# Estimates from a network trained on simulations (not first-principles results)

Rb₃Er₂SbS₆ in C2/m, (100) facet
functional: ML-RPBE
ΔE_ads(CO) at the RPBE level: -0.26 eV

GaRh₂Te₃ in P2₁/m, (101) facet
functional: ML-r2SCAN
r²SCAN adsorption energy of H: -0.19 eV

SrCaAu2 in Amm2, (001) surface
functional: ML-RPBE
ΔE_H (RPBE): -0.14 eV

Rh₃In₂ in R3m, (11-20) facet
functional: an ML model of the study of adsorption in HSE06 (starting from r2SCAN's structures)
ΔE_ads(CO) at the HSE06 level: -2.31 eV

Zr₂Pd₃Cd in P4mm, (101) facet
functional: ML-RPBE
ΔE_ads(COOH) at the RPBE level: -1.51 eV

Cs₂ZnSnO₄ in I-4, (210) facet
functional: ML-r2SCAN
*H₂O adsorption energy ΔE from r2SCAN: -1.01 eV

NaGa3 in Cmmm, (010) surface
functional: an ML model of the study of adsorption in HSE06 (starting from r2SCAN's structures)
ΔE_ads(HCOO) at the HSE06 level: -1.95 eV

Sr₂GdSbO₆ in P2₁, (10-3) facet
functional: an ML model of the study of adsorption in HSE06+D4 (starting from r2SCAN's structures)
energy of adsorption of CO from the D4-corrected HSE06 hybrid functional: -1.09 eV